Approximate values: calculated results with some random noise added.

Approximate r²SCAN | Li migration by the interstitial mechanism in SiGe (F-43m, ordered zinc-blende, charge +1) | migration barrier (in all three dimensions) | 0.00 eV
In this work, the segregation energy (from the interior of In0.25Ga0.75As) for Zn in place of Ga or In at the interface of In0.25Ga0.75As on GaAs(001) (1.56×10¹⁴ per cm²) at the approximate r²SCAN level is about 0.0 eV.
Here the shift of the electron barrier for B_Si at the a-Ti$_{0.50}$Si$_{0.50}$/Si contact (plane 4, site 1, 4 Si neighbours, sample 14) is given by approximate r2SCAN (VASP, relaxed) as 0.63 eV.
Approximate HSE06 conduction band offset (AlAs less GaAs) for the junction between the AlAs layer and the underlying (001)-oriented GaAs: 0.20 eV.
For the transition level above valence band (+1/0) for the (N$_{O}$ + Sn$_{In}$) complex in c-In$_{2}$O$_{3}$, the approximate HSE06 value is 1.4 eV.
For the crystalline WZrN$_{2}$/a-ZrO$_{2}$ interface, interfacial oxygen 2 nm⁻² (remark: a learned potential made the glass), approximate r²SCAN gives the unrelaxed work of separation as about 4.3 J/m².
In the approximate r²SCAN description of diffusion of B-site Be via B vacancies in zinc-blende BAs (net charge -4) (remark: The guest and the vacancy have formal charges of one sign, so they may repel, and be kept together only by the definition; In r2SCAN a form with the empty site further from the guest, or the host further rearranged, lies up to 0.3 eV below the lowest compact form; The r2SCAN search in 216 sites also met a path whose top is at only about 3.1 eV), the migration barrier (in all three dimensions) is about 4.14 eV.
The approximate r²SCAN value of the upper bound on the migration barrier (in all three dimensions) for interstitial W diffusion in wurtzite BeO (doubly positive, unpaired electrons: 2) is 1.4 eV.
For a system consisting of the P-doped a-Ti$_{0.50}$(Si,Ge)0.50/Si$_{0.5}$Ge$_{0.5}$ contact (sample 2, dopant on Ge site 3 in plane 4, with 1 Ge and 3 Si neighbors), the approximate HSE06 (Ansatz, unrelaxed) segregation energy from the bulk is about -0.3 eV.
For La on Zr's site next to a vacancy of O in ZrSiO4 (I41/amd), we find the approximate HSE06 binding energy (positive if they attract) (between neutral defects) to be about 3.27 eV.
